The numbers that follow are not calculations or measurements: all are machine-learned estimates of what the specified method would give. Some random noise has been added.

The estimated HSE06 number for the incremental interstitial binding energy of one hydrogen atom in an interstitial position attached to a cluster of four In substituted next to a vacancy in diamond cubic Si (Fd-3m) (remark: all defects neutral) is about 1.5 eV.
Estimated HSE06 | the Ta–Au complex (Ta_Zn–Au_Zn) in zinc telluride | complex binding energy for neutral pair from neutral constituents (energy released on pairing) | about 2.4 eV
The short answer is that the estimated HSE06 pairing energy for neutral defects (> 0 is attractive) for the chromium–nickel complex (Cr(Si)–Ni(Ge)) in zinc-blende Si0.5Ge0.5 (compositionally ordered alloy) is about 0.84 eV.
Evaluating the work of separation for Ag(001) on Ta-terminated Ta2AlC(0001) with 9.2 nitrogen atoms per square nanometre between them (remark: this method has passed no lab check, and failed one on pairs that react) with estimated r2SCAN+rVV10 gives 1.5 J/m^2.
With exchange and correlation described by estimated r2SCAN, the segregation energy (best interface site versus semiconductor bulk, negative values favour pile-up) for the tungsten interstitial at the boundary between Si(100) and a film of ErAs (remark: an idealized interface) is -2.1 eV.
We consider Rh(001)/4H-type SiC(10-10) with nitrogen at a dose of 2.2e14 cm^-2 between film and substrate (remark: this method failed its lab check), for which the estimated r2SCAN+rVV10 relaxed work of separation (impurity left on the energetically preferred surface) is 3.82 J/m^2.
Turning to the Zn_i defect held at a dopant-vacancy complex of composition TeV in diamond cubic Si, the estimated HSE06 attachment energy (one extra neutral interstitial joining a neutral cluster, positive if bound) amounts to 4.98 eV.
